A fitted model's guesses for known or invented materials (not simulated directly).

Ba5Si4Se10 in Fmm2 by ML-r²SCAN and r²SCAN+rVV10 -> optical dielectric constant 5.8
Ni (111)/BaO-terminated BaSnO3 (001) by ML-r²SCAN+rVV10 with HSE06 band edges -> E_c − E_F at the interface -0.2 eV
CdTi2O5 in Cmcm by ML-HSE06 -> ε(0) 19
YAg–AlGaN2 (10-10) interface by ML-r²SCAN with HSE06 band edges (remark: this method failed a lab check) -> E_c − E_F at the interface 1.7 eV
Ca (001)/Ta-terminated tungsten carbide-type TaN (0001) by ML-r²SCAN+rVV10 (remark: this method failed a lab check) -> ideal work of separation 2.3 J m-2
Tl (0001)/YF3 (001) by ML-r²SCAN+rVV10 (remark: this method failed a lab check) -> ideal work of separation 0.4 J m-2
a-SiO2/(Na,Tc)O_x/a-HfO2 (Na:Tc = 75:25 in the interlayer) by ML-r2SCAN (remark: a learned potential made the glass; this method failed a lab check; the HfO2 is largely crystalline) -> threshold voltage shift -1.32 V
crystalline MoScN2 deposited on ZrO2 by ML-r2SCAN (remark: a learned potential made the glass; this method failed a lab check) -> effective work function (EWF) 3.7 eV
SrCaAl2In2Pd18 in R3m by ML-r2SCAN -> shear elastic modulus 38 GPa
Ni4CuAl3O8 in R-3m by ML-r2SCAN -> bulk modulus B_0 206 GPa
TiSb2–AlGaSb2 (001) interface by ML-r2SCAN -> interface energy per unit area 0.9 J m-2
film of SrAgP (10-10) (P6_3/mmc) on CrO2 (100) (P4_2/mnm) by ML-r²SCAN+rVV10 (remark: this method failed a lab check) -> ideal work of separation 1.4 J m-2
P63mc CdSe(11-20) on F-43m CuI(100), fit 2 by ML-r²SCAN+rVV10 with HSE06 band edges -> valence band offset (CdSe relative to CuI) -0.8 eV
Zn0.875Cd0.125S0.3125Se0.6875/Al0.75Ga0.25As0.6875Sb0.3125 heterostructure, pseudomorphic on GaSb(110) by ML-HSE06 + SOC (remark: this method failed a lab check) -> conduction band offset (Al0.75Ga0.25As0.6875Sb0.3125 relative to Zn0.875Cd0.125S0.3125Se0.6875) 0.7 eV
Sc2SnGeTe6 in P212121 by ML-r²SCAN+rVV10 -> formation enthalpy -0.8 eV/atom
amorphous La0.67Zr0.33O0.87N0.53 by ML-r²SCAN with HSE06's shift (remark: a learned potential made the glass; this method failed a lab check) -> estimated Tauc gap 3.1 eV